# A fitted model's guesses for possibly hypothetical materials (not simulated directly)

Calculations on monoclinic C₂₆H₂₀N₂ (C2) with ML-DFT (r2SCAN) (remark: without LO-TO splitting) yield a highest-frequency Γ mode without LO–TO splitting of 3283 cm⁻¹.
Calculations on triclinic Ba1 Cu2 Ge1 S3 Se1 (P1) with ML-DFT (r2SCAN) (remark: without LO-TO splitting) yield a highest-frequency Γ mode without LO–TO splitting of 386 cm⁻¹.
With ML-DFT (r2SCAN), we obtain for cubic Mg4 S7 Te1 Zn4 (F4̄3m) (remark: without LO-TO splitting) a highest-frequency Γ mode without LO–TO splitting of 366 cm⁻¹.
With ML-DFT (r2SCAN), we obtain for monoclinic O8 Sr2 Zr3 (C2/m) (remark: without LO-TO splitting) a highest-frequency Γ mode without LO–TO splitting of 651 cm⁻¹.